formula & symmetry & system & method & remark & result \\
\hline
PtP$_{2}$ (platinum diphosphide) & Pa$\bar{3}$ & point defect As$_{P}$, Δμ at the growth limit of lowest defect ΔH$_{f}$ & ML-r2SCAN with HSE06 band edges & further charges may be stable & formation energy with Fermi level in mid gap 0.09 eV \\
AgMn(PO4)2 & C2/m & - & ML-r2SCAN & - & formation energy -1.88 eV/atom \\
HfO$_{2}$ (hafnium(IV) oxide) & Pbcn & (010) face & ML-r2SCAN+U+rVV10 & - & surface energy 1.90 J/m2 \\
In4Sn4Te3As2Se4 & P-1 & neutral Se vacancy, Se-rich & ML-r2SCAN & - & formation energy 1.97 eV \\
CsHgSb & C2/m & - & ML-r2SCAN & - & static dielectric constant 14.9 \\
β-Al$_{0.75}$In$_{0.5}$Ga$_{0.75}$O$_{3}$/β-Al$_{1.25}$In$_{0.25}$Ga$_{0.5}$O$_{3}$ heterojunction, coherently strained to (001)-oriented β-Al$_{1.5}$Ga$_{0.5}$O$_{3}$ & - & - & an ML model of a dielectric-dependent hybrid + spin-orbit coupling & this method failed a lab check & hole barrier from the first layer into the second 0.38 eV \\
Rh(001) on Pd2Si(10−11) (Fe2P structure) & - & - & ML-r2SCAN+rVV10 & this method failed a lab check & work of separation 3.75 J/m² \\
NiAl(110) on Y2SiO5(001) (X2 oxyorthosilicate structure) & - & - & ML-r2SCAN+rVV10 with HSE06 band edges & - & electron barrier 2.95 eV \\
In$_{x}$Al$_{1-x}$As (x = 0.75)/In$_{0.375}$Al$_{0.625}$As$_{0.8125}$Sb$_{0.1875}$ heterojunction, coherently strained to (001)-oriented Si$_{0.25}$Ge$_{0.75}$ & - & - & ML-HSE06 + spin-orbit coupling & this method failed a lab check & hole barrier from the first layer into the second -0.04 eV \\
(102) Mg$_{2}$VPd$_{9}$ surface & P4/mmm & - & ML-BEEF-vdW, on RPBE's structures & - & adsorption energy of OH by BEEF-vdW -0.84 eV \\
NdPt$_{2}$(110)/RbNdSe$_{2}$(10$\bar{1}$4) stack & - & - & ML-r2SCAN+rVV10 with HSE06 band edges & this method failed a lab check; 4f levels left out & electron barrier 0.63 eV \\
amorphous Si58Al33Y9 oxynitride with 7% N & - & - & ML-r2SCAN & a learned potential made the glass & formation energy -2.90 eV/atom \\
Sc$_{5}$Si$_{3}$/Si(111) interface, with interfacial Ag & - & - & ML-r2SCAN with HSE06 band edges & this method failed a lab check & electron barrier 0.23 eV \\
Cr3Ge & P42/n & (001) surface & ML-r2SCAN & - & work function 4.32 eV \\
orthorhombic perovskite-type CaZrO$_{3}$(001)–Ag(111) interface & - & - & ML-r2SCAN+rVV10 with HSE06 band edges & - & electron barrier 2.10 eV \\
amorphous Zr$_{43}$Hf$_{34}$Si$_{23}$ (at.%) & - & - & ML-r2SCAN & a learned potential made the glass & density 8.75 g/cm³ \\
(001) Sc$_{2}$Zr$_{17}$Li$_{6}$C$_{3}$Si$_{25}$S$_{4}$ surface & Amm2 & - & ML-r2SCAN & - & adsorption energy of Cl by r2SCAN -0.82 eV \\
TiAu$_{4}$Al & C2/m & - & ML-r2SCAN & - & shear modulus 45.5 GPa \\
FeTiSnO$_{6}$ & P2$_{1}$ & - & ML-HSE06 & - & electronic permittivity 6.47 \\
TiSe$_{2}$ contact to single-layer InSe & - & - & ML-r2SCAN+rVV10 with HSE06 band edges & this method failed a lab check & electron barrier 1.34 eV \\
Ca2LaNbO6 & Pc & - & ML-r2SCAN & - & mean electron effective mass 2.38 m_e \\
In$_{x}$Ga$_{1-x}$As (x = 0.875)/ZnSe$_{1-x}$Te$_{x}$ (x = 0.5625) heterojunction, coherently strained to (001)-oriented InP & - & - & ML-HSE06 + spin-orbit coupling & this method failed a lab check & hole barrier from the first layer into the second 0.40 eV \\
ZnBe$_{2}$S$_{3}$ & Cc & point defect V$_{S}$ & ML-r2SCAN with HSE06 band edges & further charges may be stable & transition level above valence band (+1/0) 1.85 eV \\
OsRu/amorphous Al$_{2}$O$_{3}$ interface, with 4.5 interfacial O atoms per nm² & - & - & ML-r2SCAN & a learned potential made the glass; this method failed a lab check & effective work function 5.35 eV \\